Surrogate-model predictions

1. Ag(111) deposited on K2SnCl6(110): ML-r2SCAN+rVV10 (remark: this method failed a lab check: work of separation) W_sep 0.3 J m⁻²